Estimates, from a fitted model

# ML-estimated formation enthalpy [eV/atom]; ML-estimated shear modulus [GPa]; ML-estimated volume per atom [Å³]
Pr2Pt2O7 = -2.17 80 12.84
Cs2Hg3SbTeI9 = -0.68 6.1 42.7
Rb₀.₉₇Cs₀.₀₃AuBr₄ = -0.86 5.0 33.9
RhOF = -1.30 58 11.03
C2Br2O = -0.19 4.4 21.7
NaTi₂P₃O₁₂ = -2.80 50 12.63
Ca₃YWN₅ = -1.32 57 15.17
CaRh₃ = -0.27 65 16.54
La₄Si₃ = -0.75 29 28.3
Cl₆Cs₂KNd = -2.48 9 35.6
Ca₂Ti₃Te₂H₂O₁₅ = -2.39 56 11.54
Fe(BrO₃)₃ = -0.25 18 14.77
CrGe₂ = -0.04 90 14.39
MgCuO₂ = -1.92 80 9.64
Li₂AlF₅ = -3.61 37 10.02
As3Nb2 = -0.62 80 18.03
Cs₃MnTlF₁₀ = -2.67 9 19.00
Cu₄S₁₂Ge₅ = -0.45 23 20.5
EuBr₃ = -2.03 11 30.1
Sr₁.₈La₀.₂RhO₄ = -2.35 51 13.96
B₂P = -0.34 150 10.51
NiH₈SO₈ = -1.21 20 8.57
B₂Pt = -0.08 100 9.63
PrBr = -1.58 19 29.9
GaTbO₃ = -3.12 90 11.34
CaAsCo = -0.75 41 19.08
Tb₃NbO₇ = -3.63 78 13.38
ZnGa (#227) = -0.06 28 16.88
BiSeCl = -0.67 13 27.4
GaSeCl (#62) = -1.06 12 26.4
Rb₂NaLuF₆ = -3.60 23 16.95
Pd₂SO₄ = -0.98 19 14.06